Estimated by a model fitted to DFT

Calculations on orthorhombic Zr₃AlN (010) deposited on anti-ThCr2Si2-type La₂BiO₂ (101) with surrogate r2SCAN+rVV10 yield an ideal work of separation (W_sep) of 2.46 J m-2.
With surrogate r2SCAN+rVV10, we obtain for tetragonal Ba₂CaWO₆ (101) deposited on rhombohedral CrCl₃ (0001) an ideal work of separation (W_sep) of 0.38 J m-2.
Calculations on β-Mn-type Mo₃Al₂C (110) deposited on rhombohedral NiS (022̄1) with surrogate r2SCAN+rVV10 yield an ideal work of separation (W_sep) of 3.08 J m-2.
With surrogate r2SCAN+rVV10, we obtain for P4/mmm PdHg(101) on Fm-3m ThP(100) an ideal work of separation (W_sep) of 1.91 J m-2.
With surrogate r2SCAN+rVV10, we obtain for fcc Cu (100) deposited on tetragonal Hf₅Te₄ (110) an ideal work of separation (W_sep) of 1.8 J m-2.
With surrogate r2SCAN+rVV10, we obtain for fcc Pt (100) deposited on zinc-blende ZnTe (110) (remark: this method failed a lab check: work of separation) an ideal work of separation (W_sep) of 2.17 J m-2.
With surrogate r2SCAN+rVV10, we obtain for Al(111) on V-ended V3Si(111) (A15 structure) (remark: this method has passed no lab check, and failed one on pairs that react) a separation work of 3.42 J m-2.
With surrogate r2SCAN+rVV10, we obtain for a Zr (0001)/WC-terminated W₂C (110) stack (remark: this method has passed no lab check, and failed one on pairs that react) a separation work of 5.21 J m-2.